Estimates for ideal, clean interfaces

| Crystal | Functional | Remark | Work of separation [J/m²] |
|---|---|---|---|
| P63/mmc Nb2GaC(0001) on F-43m InSb(111)A | ML-r2SCAN+rVV10 | this method failed a lab check: work of separation | 3.08 |
| orthorhombic titanium monosilicide (210) on rhombohedral RbHoS2(0001) | ML-r2SCAN+rVV10 | this method failed a lab check: work of separation | 0.28 |
| Mg(0001) on ScPO4(100) (zircon structure) | ML-r2SCAN+rVV10 | this method failed a lab check: a work of adhesion's change between two substrates | 0.63 |
| Cu3Au-type NbIr3(110) on trigonal CaCd2As2(0001) | ML-r2SCAN+rVV10 | this method failed a lab check: work of separation | 2.87 |
| Pm-3m ThTe(110) on P63/mmc Hf(10-11) | ML-r2SCAN+rVV10 | - | 2.38 |
| tetragonal TaRu(110) on trigonal Mg4Ta2O9(0001) | ML-r2SCAN+rVV10 | this method failed a lab check: work of separation | 1.44 |
| P63/mmc TlInS2(0001) on R-3m MgAl2Se4(0001) | ML-r2SCAN+rVV10 | - | 0.17 |
| cubic nickel monoaluminide (110) on cubic cadmium sulfide (100) | ML-r2SCAN+rVV10 | this method failed a lab check: work of separation | 1.59 |
| P6222 TaGe2(0001) on P3121 GeO2(10-11) | ML-r2SCAN+rVV10 | this method failed a lab check: work of separation | 2.09 |
| CsCl-type HoRh(111) on hexagonal NbAu2(10-10) | ML-r2SCAN+rVV10 | - | 4.11 |
| cubic scandium antimonide (100) on cubic barium magnesium tungstate (100) | ML-r2SCAN+rVV10 | this method failed a lab check: work of separation | 1.35 |
| cubic YPd3(100) on rhombohedral Ti5Al2C3(0001) | ML-r2SCAN+rVV10 | - | 4.59 |
| tetragonal Zr2Ni(110) on α-Ti3AlC2(0001) | ML-r2SCAN+rVV10 | - | 3.8 |
| tetragonal actinium oxychloride (001) on orthorhombic calcium chloride (100) | ML-r2SCAN+rVV10 | - | 0.51 |
| strontium(111) on C54-structured titanium disilicide (001) | ML-r2SCAN+rVV10 | this method has passed no lab check, and failed one on pairs that react | 1.55 |
| iridium(001) on B-terminated hafnium diboride (0001) | ML-r2SCAN+rVV10 | this method has passed no lab check, and failed one on pairs that react | 5.4 |
| CuAu(101) on lithium chloride (001) | ML-r2SCAN+rVV10 | this method failed a lab check: a work of adhesion's change between two substrates | 0.4 |
| L12 NbRh3(110) on cubic HoTl(110) | ML-r2SCAN+rVV10 | - | 4.18 |
| CaF2-type nickel disilicide (111) on cubic scandium arsenide (100) | ML-r2SCAN+rVV10 | - | 1.12 |
| face-centered cubic palladium(100) on marcasite-type nickel diantimonide (110) | ML-r2SCAN+rVV10 | - | 3.57 |
| cubic calcium fluoride (110) on scheelite-type CaZnF4(001) | ML-r2SCAN+rVV10 | - | 0.65 |
| hexagonal La10Si8O3(10-10) on face-centered cubic palladium(111) | ML-r2SCAN+rVV10 | - | 3.78 |
| tetragonal Ta2Ni(110) on tetragonal copper cadmium germanium selenide (001) | ML-r2SCAN+rVV10 | this method failed a lab check: work of separation | 2.86 |
| CuZn(110) on B-terminated tantalum diboride (0001) | ML-r2SCAN+rVV10 | this method has passed no lab check, and failed one on pairs that react | 2.56 |
| tetragonal Th2N2Te(102) on cubic barium oxide (100) | ML-r2SCAN+rVV10 | - | 0.8 |
| I41/amd Mo2N(100) on R-3c Fe2O3(01-12) | ML-r2SCAN+rVV10 | this method failed a lab check: work of separation | 1.83 |
| P6/mmm CoSn(10-10) on Pm-3m VIr3(100) | ML-r2SCAN+rVV10 | - | 4.86 |
| Fm-3m Th(111) on Pm-3m YbHg(100) | ML-r2SCAN+rVV10 | - | 2.11 |
| vanadium(110) on C54-structured titanium disilicide (010) | ML-r2SCAN+rVV10 | this method has passed no lab check, and failed one on pairs that react | 4.45 |
| lead(001) on lithium fluoride (001) | ML-r2SCAN+rVV10 | this method failed a lab check: a work of adhesion's change between two substrates | 0.23 |
| CsCl-type TiRe(111) on orthorhombic dicalcium germanide (100) | ML-r2SCAN+rVV10 | this method failed a lab check: work of separation | 2.23 |
| I4/mmm WSi2(110) on Fm-3m Co2MnSi(111) | ML-r2SCAN+rVV10 | - | 4.25 |